Formula & Space group & Case & Method & Remark & Result \\
\hline
tetragonal PdNb$_{2}$Ti & P4mm & - & ML-DFT (r2SCAN) & - & ρ × λ (worst axis) 14.7 ×10⁻¹⁶ Ω m² \\
cubic Sr$_{4}$B$_{6}$WO$_{16}$ & I-43m & - & ML-DFT (r2SCAN) & - & formation energy with SOC -2.85 eV atom⁻¹ \\
monoclinic TaLi$_{2}$O$_{3}$ & Pc & - & ML-DFT (r2SCAN) & - & r2SCAN band gap without spin-orbit coupling 0.79 eV \\
hexagonal SnCo$_{3}$Sc$_{3}$Si$_{2}$ & P-62m & - & ML-DFT (r2SCAN) & - & density of states at the Fermi energy 0.379 per eV per atom \\
V2CoCuP3O13 & C2/m & - & ML-r²SCAN+U & - & vibrational free energy at 50 K 88.3 meV per atom \\
Ca3Pd2 & P-3m1 & - & ML-DFT (r2SCAN) & - & cohesive energy E$_{c}$ including the spin-orbit interaction 3.42 eV atom⁻¹ \\
MnPuF6 & Fm-3m & - & ML-r²SCAN+U & - & DOS effective mass m*$_{DOS}$ (holes) 10.4 m_0 \\
orthorhombic Cu$_{2}$CaGeS$_{4}$ & Pmn2$_{1}$ & - & ML-r²SCAN+rVV10 & - & valence-band separation E$_{v1}$ − E$_{v2}$ 0.006 eV \\
rhombohedral SnNiY$_{2}$O$_{6}$ & R3 & - & ML-DFT (r2SCAN) & - & largest longitudinal piezoelectric stress constant 1.59 C/m² \\
C9H16ClCuNO8 & P-1 & - & ML-hybrid DFT (HSE06) & - & estimated direct band gap 3.76 eV \\
orthorhombic Zn$_{2}$Ca$_{2}$Sr & Cmmm & - & ML-DFT (r2SCAN) & - & universal anisotropy index A^U 1.02 \\
cubic Mn$_{23}$La$_{6}$Te & Fm-3m & - & ML-DFT (r2SCAN) & - & imaginary part of the dielectric constant due to interband transitions at 2 eV 19.2 \\
monoclinic Cu$_{2}$P$_{3}$ & C2/m & - & ML-DFT (r2SCAN) & - & reflectance at a wavelength of 550 nm 42.4 % \\
tetragonal In$_{4}$Sc$_{3}$Mg$_{15}$YBa & P4/mmm & - & ML-DFT (r2SCAN) & - & Pugh's ductility index (B/G) 1.59 \\
tetragonal GaPt$_{2}$Ba$_{5}$ & I4/mcm & - & ML-DFT (r2SCAN) & - & C33 35 GPa \\
orthorhombic Fe$_{3}$Sc & Pmmn & - & ML-DFT (r2SCAN) & - & ħω_p (intraband, unscreened) 3.64 eV \\
trigonal InGeS$_{3}$ & P-31m & point defect O$_\text{S}$, at the allowed chemical potentials that minimize its formation energy & ML-r²SCAN+rVV10 with HSE06 band edges & further charges may be stable & formation energy E$_{f}$ of the defect with charge +2 for a Fermi level at the top of the valence band 0.87 eV \\
tetragonal AlAg$_{2}$BS$_{4}$ & I-4 & - & ML-DFT (r2SCAN) & - & magnitude of the hydrostatic piezoelectric coefficient d$_{h}$ 0.00 pC/N \\
triclinic BeTh$_{2}$Sm$_{4}$Si$_{2}$S$_{11}$ & P1 & - & ML-DFT (r2SCAN) & - & Debye temperature from the mean lattice vibrational frequency 405 K \\
triclinic RaCo$_{2}$As$_{2}$O$_{8}$ & P1 & - & ML-r²SCAN+U & - & average volume per atom 13.9 Å^3/atom \\
hexagonal Bi$_{2}$Pd$_{6}$As & P-62m & - & ML-DFT (r2SCAN) & - & C44 17.2 GPa \\
orthorhombic Sc$_{2}$GeSe$_{4}$ & I222 & - & ML-r²SCAN+rVV10 & - & E$_{coh}$ 4.74 eV atom⁻¹ \\
triclinic TaAuO$_{4}$ & P-1 & - & ML-hybrid DFT (HSE06) & - & estimated direct band gap 2.81 eV \\
tetragonal Au$_{5}$CuZr$_{3}$ & I4mm & - & ML-DFT (r2SCAN) & - & μ$_{0M}$ 0.023 T \\
trigonal Bi$_{2}$SrBa$_{2}$ & P-3m1 & - & ML-r²SCAN+rVV10 & - & specific heat capacity at constant volume c$_{V}$ (T = 298 K) 0.158 J/g·K \\
tetragonal MgBa$_{2}$Ge$_{2}$O$_{7}$ & P-42$_{1}$m & - & ML-hybrid DFT (HSE06) & - & estimated direct band gap 5.62 eV \\
monoclinic CaBe$_{5}$O$_{6}$ & C2/m & 300 K & ML-DFT (r2SCAN) & - & C$_{V}$ 2.91 MJ/(m³ K) \\
monoclinic Pd$_{3}$Cu$_{2}$La$_{8}$ & C2/m & - & ML-DFT (r2SCAN) & - & formation energy with SOC -0.40 eV atom⁻¹ \\
monoclinic Y$_{2}$ZnTe$_{2}$Se$_{2}$ & C2 & - & ML-r²SCAN+rVV10 and r²SCAN & - & maximum thickness-shear electromechanical coupling coefficient k² 0.8 % \\
monoclinic Zn$_{3}$Nd$_{3}$Si & C2/m & - & ML-DFT (r2SCAN) & - & ρ × λ (worst axis) 41.6 ×10⁻¹⁶ Ω m² \\
monoclinic Ga$_{2}$LaN$_{3}$ & Cc & - & ML-DFT (r2SCAN) & - & highest shear-mode piezoelectric charge coefficient 15.0 pC/N \\
monoclinic VPaSr$_{2}$S$_{6}$ & P2$_{1}$/c & 300 K & ML-r²SCAN+rVV10 & - & 90% thermal conductivity accumulation frequency 125 cm⁻¹ \\